Estimates, from a fitted model

# ML-estimated thermal conductivity [W/(cm K)]; ML-estimated enthalpy of formation [eV/atom]; ML-estimated atomic volume [Å³]
Sn(SbO4)F is 0.073 -1.9 12.37
ErSbSe is 0.101 -1.4 24.7
CaMo0.95Pb0.05O4 is 0.0348 -2.6 13.08
BeDy1.96Ga0.04O4 is 0.0360 -3.6 12.82
Dy3Co5O12 is 0.061 -2.4 10.74
F-43m Zr0.6Ti0.4CoSb is 0.120 -0.72 17.97
NaCdF3 is 0.0227 -2.6 13.73
NaBiS is 0.053 -0.69 26.7
Mg(YTe2)2 is 0.0177 -1.5 33.7
CaGe0.24Si0.76O3 is 0.0231 -3.2 13.16
monoclinic Pr2GeSO4 (P21/c, no. 14) is 0.0196 -2.9 16.00
Cs3Al3GaBr15 is 0.00404 -1.6 36.8
CrTe3P is 0.0183 -0.20 26.5
Ba2CaSb2 is 0.0114 -1.2 40.1
Eu5Al2Sb6 is 0.0125 -1.0 31.8
Ag3Cr3In4S6Te6 is 0.0068 -0.51 24.7
Ba3Mg5Si3Cl4O28 is 0.0198 -2.0 12.97
Sr2NaMn2DyS8 is 0.0097 -1.6 22.0
La0.29Ho0.71 is 0.086 -0.06 32.5
La3AgP2S10 is 0.0092 -1.4 23.0
Rb3Ca3Ag3As4 is 0.0127 -0.71 28.5
TaPdSb is 0.0467 -0.32 18.45
Zn0.5Ca0.5Mn2O8 is 0.0226 -1.4 15.17
K0.1Rb0.9Gd3F10 is 0.0208 -4.2 14.50
Cu3NbS3.68Se0.32 is 0.0314 -0.70 20.4
Ca4B2O7 is 0.0385 -3.3 12.09
titanium monobromide is 0.0335 -1.1 22.2
Lu3Fe5O12 is 0.058 -2.6 11.62
Yb3Sc2B3O12 is 0.053 -3.5 10.99
NaGd(SO4)2 is 0.0274 -2.3 12.42
BaCa3Si2 is 0.0147 -0.52 30.2
Sc3Cu4Ru4 is 0.265 -0.27 14.74